Approximate values from a learned model for known or invented materials (not first-principles results):

ML-r²SCAN with hybrid band edges predicts that gallium nitride with an a-Ho0.8Hf0.2O1.37N0.15 overlayer (remark: a learned potential made the glass; this method failed a lab check; 4f levels left out) has a conduction band offset (CBO, Ho0.8Hf0.2O1.37N0.15 minus GaN) of 1.41 eV.
ML-r²SCAN with hybrid band edges predicts that 4H-SiC with an a-Si0.9Ho0.1O1.95 overlayer (remark: a learned potential made the glass; this method failed a lab check; 4f levels left out) has a conduction band offset (CBO, Si0.9Ho0.1O1.95 minus 4H-SiC) of 2.66 eV.
ML-r²SCAN with hybrid band edges predicts that amorphous Al0.9Ta0.1O1.16N0.29 on GaN (remark: a learned potential made the glass; this method failed a lab check) has a conduction band offset (CBO, Al0.9Ta0.1O1.16N0.29 minus GaN) of 2.13 eV.
ML-r²SCAN with hybrid band edges gives gallium nitride with an a-Sr0.7Ge0.3O1.3 overlayer (remark: a learned potential made the glass; this method failed a lab check) a conduction band offset (CBO, Sr0.7Ge0.3O1.3 minus GaN) of 1.40 eV.
ML-r²SCAN with hybrid band edges gives 4H-SiC with an a-AlYO3 overlayer (remark: a learned potential made the glass; this method failed a lab check) a conduction band offset (CBO, AlYO3 minus 4H-SiC) of 0.70 eV.
ML-r²SCAN with hybrid band edges gives gallium nitride with an a-Si0.8Zr0.2O1.45N0.36 overlayer (remark: a learned potential made the glass; this method failed a lab check) a conduction band offset (CBO, Si0.8Zr0.2O1.45N0.36 minus GaN) of 2.85 eV.
ML-r²SCAN with hybrid band edges predicts that gallium nitride with an a-Zr0.6Hf0.4O1.45N0.36 overlayer (remark: a learned potential made the glass; this method failed a lab check) has a conduction band offset (CBO, Zr0.6Hf0.4O1.45N0.36 minus GaN) of 0.95 eV.
ML-r²SCAN with hybrid band edges gives amorphous SnO2 on monolayer MoSe2 (remark: a learned potential made the glass; this method failed a lab check) a conduction band offset (CBO, SnO2 minus MoSe2) of -1.82 eV.
ML-r²SCAN with hybrid band edges gives 4H-SiC with an a-Ti0.6Sr0.4O1.6 overlayer (remark: a learned potential made the glass; this method failed a lab check) a conduction band offset (CBO, Ti0.6Sr0.4O1.6 minus 4H-SiC) of -0.09 eV.
ML-r²SCAN with hybrid band edges gives amorphous Al0.8B0.2O1.5 on InAlAs2 (remark: a learned potential made the glass; this method failed a lab check) a conduction band offset (CBO, Al0.8B0.2O1.5 minus InAlAs2) of 2.24 eV.
ML-r²SCAN with hybrid band edges predicts that InGaP2 with an a-Mg0.8Si0.2O1.2 overlayer (remark: a learned potential made the glass; this method failed a lab check) has a conduction band offset (CBO, Mg0.8Si0.2O1.2 minus InGaP2) of 2.00 eV.
ML-r²SCAN with hybrid band edges gives gallium nitride with an a-Tm0.7Mg0.3Se1.35 overlayer (remark: a learned potential made the glass; this method failed a lab check; 4f levels left out) a conduction band offset (CBO, Tm0.7Mg0.3Se1.35 minus GaN) of 1.01 eV.
ML-r²SCAN with hybrid band edges predicts that silicon with an a-Si0.6Ca0.4O1.6 overlayer (remark: a learned potential made the glass; this method failed a lab check) has a conduction band offset (CBO, Si0.6Ca0.4O1.6 minus Si) of 2.28 eV.
ML-r²SCAN with hybrid band edges predicts that amorphous P0.8Ta0.2O1.7 on Si (remark: a learned potential made the glass; this method failed a lab check) has a conduction band offset (CBO, P0.8Ta0.2O1.7 minus Si) of 2.60 eV.
ML-r²SCAN with hybrid band edges predicts that 1L-MoTe2 with an a-Ti0.8Hf0.2O2 overlayer (remark: a learned potential made the glass; this method failed a lab check) has a conduction band offset (CBO, Ti0.8Hf0.2O2 minus MoTe2) of 0.07 eV.
ML-r²SCAN with hybrid band edges predicts that amorphous Zr0.6Hf0.4O2 on monolayer WSe2 (remark: a learned potential made the glass; this method failed a lab check) has a conduction band offset (CBO, Zr0.6Hf0.4O2 minus WSe2) of 1.21 eV.
ML-r²SCAN with hybrid band edges predicts that gallium nitride with an a-V0.8Tb0.2O2.3 overlayer (remark: a learned potential made the glass; this method failed a lab check; 4f levels left out) has a conduction band offset (CBO, V0.8Tb0.2O2.3 minus GaN) of 0.88 eV.
ML-r²SCAN with hybrid band edges gives amorphous Zn0.8Ta0.2O1.3 on Si (remark: a learned potential made the glass; this method failed a lab check) a conduction band offset (CBO, Zn0.8Ta0.2O1.3 minus Si) of -0.14 eV.
ML-r²SCAN with hybrid band edges predicts that amorphous Al0.7Si0.3O0.37N0.86 on Si (remark: a learned potential made the glass; this method failed a lab check) has a conduction band offset (CBO, Al0.7Si0.3O0.37N0.86 minus Si) of 1.26 eV.
ML-r²SCAN with hybrid band edges gives gallium nitride with an a-Hf0.7Zn0.3O1.7 overlayer (remark: a learned potential made the glass; this method failed a lab check) a conduction band offset (CBO, Hf0.7Zn0.3O1.7 minus GaN) of 1.50 eV.
ML-r²SCAN with hybrid band edges predicts that indium arsenide with an a-Ca2La2O5 overlayer (remark: a learned potential made the glass; this method failed a lab check) has a conduction band offset (CBO, Ca2La2O5 minus InAs) of 3.09 eV.
ML-r²SCAN with hybrid band edges predicts that InGaAs2 with an a-Si0.8Ga0.2O1.9 overlayer (remark: a learned potential made the glass; this method failed a lab check) has a conduction band offset (CBO, Si0.8Ga0.2O1.9 minus InGaAs2) of 3.70 eV.
ML-r²SCAN with hybrid band edges predicts that amorphous Ga0.7La0.3O1.5 on InSb (remark: a learned potential made the glass; this method failed a lab check) has a conduction band offset (CBO, Ga0.7La0.3O1.5 minus InSb) of 2.02 eV.
ML-r²SCAN with hybrid band edges predicts that gallium phosphide with an a-Tm0.9Ti0.1O1.55 overlayer (remark: a learned potential made the glass; this method failed a lab check; 4f levels left out) has a conduction band offset (CBO, Tm0.9Ti0.1O1.55 minus GaP) of 1.27 eV.